Neural-network predictions for possibly hypothetical materials (not first-principles results).

At the ML-DFT-r2SCAN level, ErZn₁₂ on top of GaSb(110) shows an areal energy density of the interface of 0.71 J m-2.